ML-r2SCAN with HSE06 band edges predicts that Zr substituting for Mg (ZrMg) in orthopyroxene MgGeO3 (in the growth environment that most promotes this defect) (remark: further charges may be stable) has a formation energy with Fermi level in mid gap of 0.0 eV. an ML model of the study of a defect (r2SCAN, against HSE06's band edges) gives Dy substituting for Sr (DySr) in strontium hafnium sulfide (SrHfS3) (Pnma) (remark: further charges may be stable) a defect's formation energy in mid-gap, under the growth that favours it of -0.6 eV. ML-r2SCAN with HSE06 band edges gives Al substituting for Sr (AlSr) in Sr2TeF2 (I4/mmm) (in the growth environment that most promotes this defect) (remark: further charges may be stable) a formation energy with Fermi level in mid gap of 2.1 eV. ML-r2SCAN with HSE06 band edges predicts that N substituting for Se (NSe) in Sr3SeS2 (P-3m1) (in the growth environment that most promotes this defect) (remark: further charges may be stable) has a formation energy with Fermi level in mid gap of 1.5 eV.